{"formula": "Cr2Ti7O17", "sg": "P-1, no. 2", "xc": "ML-r2SCAN+U", "G [GPa]": 107}
{"formula": "BeSi3As2", "sg": "P-4m2, no. 115", "xc": "ML-DFT-r2SCAN", "static k value": 11.2}
{"formula": "RhPSe", "sg": "P213, no. 198", "xc": "ML-DFT-r2SCAN", "static k value": 20.3}
{"formula": "6H-SiC(0001) with a NbNi3 overlayer", "xc": "ML-DFT-r2SCAN", "interface energy [J m⁻²]": 1.54}
{"formula": "C8H12Br2Se", "sg": "C2/c, no. 15", "xc": "ML-DFT-HSE06", "predicted VBM–CBM gap [eV]": 3.62}
{"formula": "gadolinium vanadate (102) surface", "sg": "P21/c, no. 14", "case": "from the bulk band edges", "xc": "ML-DFT-r2SCAN", "ionization energy [eV]": 7.87}
{"formula": "BaSr2Sb2 (10-10) surface", "sg": "P-3m1, no. 164", "case": "from the bulk band edges", "xc": "ML-DFT-HSE06", "ionization energy [eV]": 3.18}
{"formula": "Li3Mg5O10", "sg": "P1, no. 1", "xc": "ML-r2SCAN+U", "G [GPa]": 55}
{"formula": "S52As34Se14 glass", "xc": "ML-r2SCAN with HSE06's shift", "remark": "a learned potential made the glass; this method failed a lab check", "predicted Eg (Tauc) [eV]": 1.96}
{"formula": "CuAlSe2", "sg": "I-42d", "case": "(110) surface", "xc": "ML-DFT-r2SCAN", "ionization energy [eV]": 5.48}
{"formula": "thallium", "sg": "I4/mmm, no. 139", "case": "isolated Tb solute atom", "xc": "ML-DFT-r2SCAN", "dissolution energy from the elemental solute [eV]": -0.96}
{"formula": "thorium tetrachloride", "sg": "I41/amd, no. 141", "case": "La-on-Th substitution (La_{Th}), under the most favorable growth conditions for the defect", "xc": "ML-r2SCAN+rVV10 with HSE06 band edges", "remark": "further charges may be stable", "formation energy (EF = Eg/2) [eV]": 0.08}
{"formula": "Ti-terminated Ti2SC(0001)/Sb(0001) interface", "xc": "ML-r2SCAN+rVV10", "remark": "this method failed a lab check", "interfacial work of separation [J m⁻²]": 2.19}
{"formula": "Pd3V2Se8", "sg": "P-3m1, no. 164", "xc": "ML-DFT-HSE06", "predicted VBM–CBM gap [eV]": 1.34}
{"formula": "junction between CaHf0.25Ti0.75O3 and LaAlO3 on a (001) La0.5Bi0.5Al0.5Sc0.5O3 substrate", "xc": "an ML model of a dielectric-dependent hybrid+SOC", "remark": "this method failed a lab check", "conduction-band offset (second layer minus the first layer) [eV]": 1.50}
{"formula": "junction between GaP and Al0.9375Ga0.0625As0.125P0.875 on a (110) GaAs substrate", "xc": "ML-HSE06+SOC", "remark": "this method failed a lab check", "valence-band offset (first layer minus the second layer) [eV]": 0.49}
{"formula": "WSe2 monolayer with an a-Sc0.7Al0.3O1.5 overlayer", "xc": "ML-r2SCAN with hybrid band edges", "remark": "a learned potential made the glass; this method failed a lab check", "conduction-band offset (insulator minus the semiconductor) [eV]": 1.97}
{"formula": "film of KCl(100) (Fm-3m) on BeSe(110) (F-43m)", "xc": "ML-r2SCAN+rVV10 with HSE06 band edges", "valence-band offset (film minus the substrate) [eV]": -1.71}
{"formula": "NaSmTe2 (10-14) surface", "sg": "R-3m, no. 166", "xc": "an ML model of the study of adsorption in HSE06+D4 (starting from r2SCAN+rVV10's structures)", "oxygen adsorption energy E_ads at the HSE06-D4 level [eV]": 1.03}
{"formula": "SnO2-MgO-Ga2O3 glass (molar ratio 48:40.2:11.7)", "xc": "ML-r2SCAN+rVV10", "remark": "a learned potential made the glass", "Young modulus [GPa]": 129}
{"formula": "junction between Al0.0625Ga0.9375As0.9375Sb0.0625 and MgSe on a (001) GaSb substrate", "xc": "ML-HSE06+SOC", "remark": "this method failed a lab check", "valence-band offset (first layer minus the second layer) [eV]": 1.97}
{"formula": "Ba2Pt6GaP (11-20) surface", "sg": "R-3m, no. 166", "xc": "ML-DFT-r2SCAN", "vacuum work function [eV]": 3.65}
{"formula": "CoHf2O2N2", "sg": "Pbcn, no. 60", "case": "vacant N site (Va_{N})", "xc": "ML-DD-RSH-CAM", "remark": "further charges may be stable", "acceptor ionization energy (0/-) [eV]": 3.59}
{"formula": "amorphous Si48Y40Ta12 oxide", "xc": "ML-r2SCAN+rVV10", "remark": "a learned potential made the glass", "formation energy per atom (E_form) [eV/atom]": -3.34}
{"formula": "Cu2MgGeTe2Se2", "sg": "C2", "xc": "ML-DFT-r2SCAN", "bulk modulus B [GPa]": 56}
{"formula": "fcc copper", "case": "isolated Zn solute atom", "xc": "ML-DFT-r2SCAN", "dissolution energy from the elemental solute [eV]": -0.26}
{"formula": "Zn4P6SN12", "sg": "I-43m, no. 217", "case": "interstitial N (N_{i})", "xc": "ML-r2SCAN with HSE06 band edges", "remark": "further charges may be stable", "(+/0) thermodynamic transition level above the valence band edge [eV]": 1.74}
{"formula": "ZnO(000-1) with a ZrSi overlayer", "xc": "ML-DFT-r2SCAN", "interface energy [J m⁻²]": -2.31}
{"formula": "BeTe(001) with an YCu5 overlayer", "xc": "ML-r2SCAN with HSE06 band edges", "remark": "this method failed a lab check", "n-type barrier height [eV]": 1.52}
{"formula": "Sc12CdIr6", "sg": "R-3, no. 148", "xc": "ML-DFT-r2SCAN", "predicted VBM–CBM gap [eV]": 0.00}
{"formula": "Al2O3-ZrO2-SiO2 glass (molar ratio 77:12.4:10.6)", "xc": "ML-r2SCAN+rVV10", "remark": "a learned potential made the glass", "formation energy per atom (E_form) [eV/atom]": -3.24}
{"formula": "Te0.52Al0.45Y0.03O0.88N0.59 glass", "xc": "ML-DFT-HSE06", "remark": "a learned potential made the glass", "predicted E_gap (incl. tail states) [eV]": 2.77}